YBi(AsO4)2 (R32) by ML-HSE06 hybrid DFT -> estimated bandgap 5.01 eV